Surrogate-model predictions

compound & theory & remark & result \\
\hline
film of Mo(110) on Ni$_2$B(101) (CuAl2 structure) & ML-predicted r²SCAN+rVV10 & this method has passed no lab check, and failed one on pairs that react & work of interfacial separation per unit area 4.98 J/m^2 \\
BiInO$_3$(110) [Pna2$_1$]/SrS(100) [Fm-3m] & ML-predicted r²SCAN+rVV10 & - & interface separation energy 0.82 J/m^2 \\
LaS(100) [Fm-3m]/Cu$_3$Ge(001) [Pmmn] & ML-predicted r²SCAN+rVV10 & - & interface separation energy 1.74 J/m^2 \\
film of In(101) on CdF$_2$(111) (fluorite structure) & ML-predicted r²SCAN+rVV10 & this method failed a lab check: a work of adhesion's change between two substrates & work of interfacial separation per unit area 0.57 J/m^2 \\
TaB$_2$(0001) [P6/mmm]/TiB$_2$(10-11) [P6/mmm] & ML-predicted r²SCAN+rVV10 & - & interface separation energy 4.96 J/m^2 \\
Y$_3$Ge$_4$(001) [Cmcm]/RuAl(100) [Pm-3m] & ML-predicted r²SCAN+rVV10 & - & interface separation energy 4.37 J/m^2 \\
film of V(110) on HfC(001) (rock salt structure) & ML-predicted r²SCAN+rVV10 & this method has passed no lab check, and failed one on pairs that react & work of interfacial separation per unit area 3.84 J/m^2 \\
TaRu(101) [P4/mmm]/Nb$_5$Te$_4$(110) [I4/m] & ML-predicted r²SCAN+rVV10 & - & interface separation energy 2.18 J/m^2 \\
CuPd(110) on LiTaO3(10−10) (lithium niobate structure) & ML-predicted r²SCAN+rVV10 & this method failed a lab check: a work of adhesion's change between two substrates & work of interfacial separation per unit area 1.03 J/m^2 \\
FeSi(100) [P2$_1$3]/RbBr(100) [Fm-3m] & ML-predicted r²SCAN+rVV10 & - & interface separation energy 0.42 J/m^2 \\
Pt$_2$Ge(10-10) [P-62m]/NbB(010) [Cmcm] & ML-predicted r²SCAN+rVV10 & - & interface separation energy 4.66 J/m^2 \\
Ta$_2$Si(112) [I4/mcm]/LaNi$_2$(111) [Fd-3m] & ML-predicted r²SCAN+rVV10 & - & interface separation energy 3.36 J/m^2 \\
I4/mmm K2HgO2(001) on Cmc21 Gd3GaO6(110) & ML-predicted r²SCAN+rVV10 & - & interface separation energy 0.87 J/m^2 \\
WO$_3$(001) [P4/nmm]/Cs$_2$ZrCl$_6$(100) [Fm-3m] & ML-predicted r²SCAN+rVV10 & - & interface separation energy 0.15 J/m^2 \\
Ta(111) [Im-3m]/AlN(10-10) [P6$_3$mc] & ML-predicted r²SCAN+rVV10 & this method failed a lab check: work of separation & interface separation energy 2.66 J/m^2 \\
Fm-3m YP(100) on R-3m SrCN2(01-12) & ML-predicted r²SCAN+rVV10 & this method failed a lab check: work of separation & interface separation energy 0.98 J/m^2 \\
Fm-3m ZrO2(111) on P63/mmc SrIn2P2(0001) & ML-predicted r²SCAN+rVV10 & - & interface separation energy 0.9 J/m^2 \\
ThIr$_5$(0001) [P6/mmm]/Mg$_2$Ge(111) [Fm-3m] & ML-predicted r²SCAN+rVV10 & this method failed a lab check: work of separation & interface separation energy 3.37 J/m^2 \\
Co$_2$FeAl(110) [Fm-3m]/Pr$_2$O$_3$(110) [Ia-3] & ML-predicted r²SCAN+rVV10 & this method failed a lab check: work of separation & interface separation energy 1.73 J/m^2 \\
Pm-3m Cu3Au(100) on P63mc InN(11-20) & ML-predicted r²SCAN+rVV10 & this method failed a lab check: work of separation & interface separation energy 2.24 J/m^2 \\
NbC(100) [Fm-3m]/Sr$_4$As$_2$O(001) [I4/mmm] & ML-predicted r²SCAN+rVV10 & this method failed a lab check: work of separation & interface separation energy 0.75 J/m^2 \\
Pnnm FeSe2(101) on F-43m TiPtGe(110) & ML-predicted r²SCAN+rVV10 & - & interface separation energy 1.79 J/m^2 \\
film of Na(110) on SiC(11−20) (4H structure) & ML-predicted r²SCAN+rVV10 & this method failed its lab check & work of interfacial separation per unit area 1.23 J/m^2 \\
film of Ba(110) on Ti$_2$N(101) (anti-rutile structure) & ML-predicted r²SCAN+rVV10 & this method has passed no lab check, and failed one on pairs that react & work of interfacial separation per unit area 1.52 J/m^2 \\
TaNi$_3$(010) [Pmmn]/Pt(110) [Fm-3m] & ML-predicted r²SCAN+rVV10 & - & interface separation energy 5.35 J/m^2 \\
TaP(101) [I4$_1$md]/InGaP$_2$(001) [P-4m2] [zincblende (100)] & ML-predicted r²SCAN+rVV10 & this method failed a lab check: work of separation & interface separation energy 1.77 J/m^2 \\
MoC(10-10) [P-6m2]/OsAl$_2$(110) [I4/mmm] & ML-predicted r²SCAN+rVV10 & this method failed a lab check: work of separation & interface separation energy 3.98 J/m^2 \\
Fd-3m TiW(100) [bcc (100)] on P63cm YInO3(10-10) & ML-predicted r²SCAN+rVV10 & this method failed a lab check: work of separation & interface separation energy 2.87 J/m^2 \\
film of Ir(111) on Sr-ended SrZrO$_3$(101) (orthorhombic perovskite structure) & ML-predicted r²SCAN+rVV10 & this method failed a lab check: a work of adhesion's change between two substrates & work of interfacial separation per unit area 1.08 J/m^2 \\
Mg(0001) on TiO2(110) (brookite structure) & ML-predicted r²SCAN+rVV10 & this method failed a lab check: a work of adhesion's change between two substrates & work of interfacial separation per unit area 1.45 J/m^2 \\
NbPd$_3$(112) [I4/mmm]/ThNi$_2$(0001) [P6/mmm] & ML-predicted r²SCAN+rVV10 & - & interface separation energy 3.93 J/m^2 \\
Ru$_5$Si$_3$(100) [Pbam]/Hf(10-10) [P6$_3$/mmc] & ML-predicted r²SCAN+rVV10 & - & interface separation energy 5.26 J/m^2 \\